1. GaPdMoO6 (No. 102): ML-r2SCAN+U shifted to the HSE06 gap direct absorption edge (α = 10 μm⁻¹) 1.8 eV
2. Ti2InRe14Ni21 (No. 69): ML-r2SCAN root-mean-square Fermi velocity 2.3 ×10⁵ m/s
3. Al5V5ZnRh4 (No. 164): ML-r2SCAN spontaneous magnetization 0.01 T
4. CaY3Ni14 (No. 160): ML-r2SCAN imaginary part of the interband dielectric function at 1.25 eV 39
5. C8Cu10N14O4 (No. 62): ML-r2SCAN+rVV10 VB1–VB2 splitting 0.00 eV
6. Na2ZrSb2Se6 (No. 12), (100)-oriented surface: ML-r2SCAN predicted Eg,surf 1.0 eV
7. CoTeS (No. 74): ML-PBEsol site magnetic moment (max.) 0.4 μ_B
8. Mg3Be7H20 (P21): ML-r2SCAN+SOC valence-band spin splitting 0.0 meV